# A fitted model's guesses for materials that may not exist (not simulated directly)

YZr2Ag3Sb12 (space group P2/m) / ML-DFT (r2SCAN) / R at λ = 450 nm 57.8 %
intermetallic Sr3Al3Zn8 (space group P4/ncc) / ML-DFT (r2SCAN) / R at λ = 450 nm 63.8 %
Sr2GeSn6 (space group Amm2) / ML-DFT (r2SCAN) / R at λ = 450 nm 58.4 %
intermetallic Ag2PtBi (space group F-43m) / ML-DFT (r2SCAN) / R at λ = 450 nm 56.3 %
intermetallic HfNi4Zn8 (space group I4/mmm) / ML-DFT (r2SCAN) / R at λ = 450 nm 53.5 %
Y9Lu2B6 (yttrium lutetium boride) (space group P3m1) / ML-DFT (r2SCAN) / R at λ = 450 nm 42.3 %
Ta4AlH2P (space group P-6m2) / ML-DFT (r2SCAN) / R at λ = 450 nm 48.7 %
La2Sc2Sb2P (space group I4/mmm) / ML-r2SCAN+rVV10 / R at λ = 450 nm 38.0 %